Learned estimates of DFT results (not simulated directly):

Q: What does ML-DFT-r2SCAN give for the (121) surface of Rb2KReO4 (space group I-4)?
A: The E$_{surf}$ is 0.33 J m⁻².

Task: estimate the ML-r2SCAN+rVV10 result for a (0001) slab of lithium bismuth telluride (LiBi$_4$Te$_7$) (space group P-3m1, no. 164).
Answer: E$_{surf}$ 0.16 J m⁻²

Task: estimate the ML-DFT-PBEsol result for the (11-3) intermetallic HfSc$_2$Nb$_3$ surface (space group C2/m, no. 12).
Answer: E$_{surf}$ 1.75 J m⁻²

Q: What does ML-DFT-PBEsol give for the (100) surface of Be2BPN4 (space group I-4)?
A: The E$_{surf}$ is 3.25 J m⁻².

Task: estimate the ML-DFT-r2SCAN result for the (10-12) intermetallic Mg$_3$Ir$_2$In$_3$ surface (space group P-62m, no. 189).
Answer: E$_{surf}$ 1.00 J m⁻²

Q: What does ML-DFT-r2SCAN give for a (110) slab of cerium cobalt silicide (CeCoSi$_3$) (space group I4mm, no. 107)?
A: The E$_{surf}$ is 1.50 J m⁻².

Q: What does ML-DFT-r2SCAN give for the (101) surface of Li4RuH5 (space group I4/m)?
A: The E$_{surf}$ is 0.62 J m⁻².

Task: estimate the ML-DFT-r2SCAN result for the (211) face of CuB2P5 (space group I-42m).
Answer: E$_{surf}$ 1.09 J m⁻²

Task: estimate the ML-r2SCAN+U+rVV10 result for the (001) NiNaHP$_2$O$_7$ surface (space group P-1, no. 2).
Answer: E$_{surf}$ 0.53 J m⁻²

Q: What does ML-DFT-r2SCAN give for the (110) C$_2$SnS$_4$ surface (space group Fd-3m, no. 227)?
A: The E$_{surf}$ is 0.06 J m⁻².

Q: What does ML-DFT-PBEsol give for the (22-1) Cs$_3$Bi$_2$Ta$_2$O$_{12}$As surface (space group C2/c, no. 15)?
A: The E$_{surf}$ is 0.46 J m⁻².

Q: What does ML-r2SCAN+rVV10 give for the (31-3) surface of In5Sn2Bi5 (space group C2/m)?
A: The E$_{surf}$ is 0.44 J m⁻².